GeS in Pnma
functional: ML-r2SCAN and r2SCAN+rVV10
static dielectric constant: 17.4

In3Fe4CuO11 in F23, cubic
functional: ML-r2SCAN+U, with HSE06's ε∞
static dielectric constant: 16.2

Ba3SrZn4B4Te2O20 in I-4m2, tetragonal
functional: ML-DFT-r2SCAN
static dielectric constant: 12.4

Sr21Eu2CrAuO26 in P-1, triclinic
functional: ML-r2SCANh
static dielectric constant: 16.1